Estimated by a model fitted to DFT

When the Li interstitial as a nearest neighbour of the B-on-Hf substitution in monoclinic HfO2 is calculated with ML-HSE06, the complex binding energy, B_Hf(-1) + Li_i(+1) → B_Hf–Li_i(0) is 1.53 eV.